Surrogate-model predictions

At the surrogate DFT-r2SCAN level, the Li–vacancy pair moving on the N sublattice in rock-salt ZrN shows a migration barrier of 3.33 eV.

At the surrogate DFT-r2SCAN level, Co diffusing interstitially in tetragonal SnO (neutral charge state) shows a migration barrier of 0.6 eV.

According to surrogate DFT-r2SCAN, the Ge–vacancy pair moving on the B sublattice in zinc-blende BAs (neutral charge state) has a migration barrier of 3.62 eV.

At the surrogate DFT-HSE06 level, S diffusing interstitially in monoclinic ZrO2 (neutral charge state) shows a migration barrier of 1.68 eV.

At the surrogate DFT-r2SCAN level, Ru diffusing interstitially in monoclinic HfO2 (2+ charge state) shows a migration barrier of 3.62 eV.

At the surrogate DFT-HSE06 level, Be migration by the vacancy mechanism in SnO2 in P42/mnm (rutile, on Sn's site, paired with a vacancy of Sn, charge -6) shows a migration barrier of 1.82 eV.

According to ML-predicted DFT-r2SCAN, C diffusing interstitially in GaAs (2- charge state) has a migration barrier of 1.02 eV.

According to surrogate DFT-r2SCAN, Ta diffusing interstitially in zircon-type HfSiO4 (3+ charge state) has a migration barrier of 0.73 eV.